Estimates, from a fitted model

Each compound, then its ML-estimated bandgap [electron-volts]
Lu3AlS6: 3.14
Cd3 Cs2 I8: 3.29
Bi1 Hf2 O8 Ta1: 3.43
HfS1.6Te0.4: 1.13
In0.72Ni0.28TaO4 (P2/c, monoclinic): 3.94
Bi1 O6 P2 Tl1: 3.41
Ga2Te2.74Se0.26: 1.15
SrPt0.68Al0.32O3: 2.01
N2 S1 Ti2: 1.57
Tl2Mn3Se4: 1.50
Gd1.37Sc0.63Se3: 1.05
In2 Nd2 O5 Te1: 2.20
Eu1 Ge1 K2 S4: 2.44
Bi1 Lu4 O14 Sc1 V2: 2.89
Cd5 O20 S1 Sb4 Sr2: 3.74
O6 Sn1 Sr2 Ti1: 3.31
Cd2 Hg1 I4: 2.74
ErCuSe2: 1.87
Ag2 Fe2 O5 S2 Sr3: 1.29
Al1 N3 Sr3: 1.71
Ba3 Nb2 S8: 1.96
B1 Li3 Sb2: 1.29
Ag1 Bi1 Se3 Sn1: 0.52
Cd2Ag0.05N0.95F: 2.45